{"compound": "Sr5Ge3 on ZnO(000-1)", "method": "ML-DFT-r2SCAN", "interfacial energy σ [J/m^2]": -1.59}
{"compound": "lanthanum monotelluride–silicon(111) interface, with Ca segregated at the interface", "method": "ML-DFT-r2SCAN", "interfacial energy σ [J/m^2]": 0.29}
{"compound": "titanium trialuminide–aluminum arsenide (001) interface", "method": "ML-DFT-r2SCAN", "interfacial energy σ [J/m^2]": 1.12}
{"compound": "HfGa₃–InGaP₂(001) interface", "method": "ML-DFT-r2SCAN", "interfacial energy σ [J/m^2]": 0.62}
{"compound": "titanium silicon carbide–germanium(110) interface", "method": "ML-DFT-r2SCAN", "interfacial energy σ [J/m^2]": -0.63}
{"compound": "magnesium diboride–diamond(111) interface", "method": "ML-DFT-r2SCAN", "interfacial energy σ [J/m^2]": 3.02}
{"compound": "copper(II) sulfide–zinc oxide (0001) interface", "method": "ML-DFT-r2SCAN", "interfacial energy σ [J/m^2]": 1.31}
{"compound": "Zr3Ir on β-Ga2O3(100)", "method": "ML-DFT-r2SCAN", "interfacial energy σ [J/m^2]": -3.93}
{"compound": "VIr–silicon(001) interface, with Ir segregated at the interface", "method": "ML-DFT-r2SCAN", "interfacial energy σ [J/m^2]": 0.24}
{"compound": "RuZn₃–silicon(001) interface, with Al segregated at the interface", "method": "ML-DFT-r2SCAN", "interfacial energy σ [J/m^2]": 0.57}
{"compound": "PtGe2 on CdSe(000-1)", "method": "ML-DFT-r2SCAN", "interfacial energy σ [J/m^2]": 0.73}
{"compound": "lanthanum dicarbide–cadmium sulfide (0001̄) interface", "method": "ML-DFT-r2SCAN", "interfacial energy σ [J/m^2]": -1.71}